Surrogate-model predictions

| compound | symmetry | case | functional | remark | result |
|---|---|---|---|---|---|
| HfZrO4 (HZO) | Pc | La-Mg pair (LaHf–MgZr), ordered alloy | surrogate HSE | shallow levels aren't counted | (+/0) CTL above the VBM 0.68 eV |
| α-aluminum oxide | R-3c | N-P pair (NO–PAl) | ML-HSE | - | Eb for N_O• + P_Al•• → (N_O-P_Al)••• (positive = bound) -0.22 eV |
| bixbyite indium(III) oxide | Ia-3 | Ge-C pair (Ge_In–C_i) | ML-predicted HSE | - | Eb for Ge_In• + C_i× → (Ge_In-C_i)• (positive = bound) 0.96 eV |
| β-Si3N4 | P63/m | Ag on Si's site next to Be on Si's site | ML-estimated HSE | - | Eb for Ag_Si′′′ + Be_Si′′ → (Ag_Si-Be_Si)′′′′′ (positive = bound) -2.29 eV |
| monoclinic hafnia | - | Ba-Fe pair (Ba_Hf–Fe_i) | ML-predicted HSE | shallow levels aren't counted | (2+/+) CTL below the CBM 4.4 eV |
| rutile GeO2 | P42/mnm | In on Ge's site next to Mo on Ge's site | ML-predicted HSE | - | Eb for Fermi energy at the valence band edge (positive = bound) 0.67 eV |
| rhombohedral perovskite LAO | - | Ca-P pair (CaLa–PO) | ML-HSE | - | Eb for Ca_La′ + P_O••••••• → (Ca_La-P_O)•••••• (positive = bound) 1.67 eV |
| cubic scandia | Ia-3 | B-Hf pair (BSc–HfSc) | surrogate HSE | shallow levels aren't counted | (2+/+) CTL below the CBM 5.24 eV |
| 3C-silicon carbide | - | diffusion of Si-site Re via Si vacancies, +3 charge state | ML-estimated r²SCAN | - | migration barrier 5.76 eV |
| diamond cubic Si | Fd-3m | Sb on Si's site next to Se on Si's site | ML-predicted HSE | - | Eb for Sb_Si• + Se_Si• → (Sb_Si-Se_Si)•• (positive = bound) -0.23 eV |
| β-gallium(III) oxide | - | As-Cl pair (AsGa–ClO) | ML-estimated HSE | shallow levels aren't counted | (3+/+) CTL below the CBM 1.91 eV |
| CuAu-I ordered InGaAs2 | P-4m2 | substitutional Br on the As site neighboring a native As interstitial, an ordered alloy | surrogate HSE | shallow levels aren't counted | (3+/2+) CTL above the VBM 0.21 eV |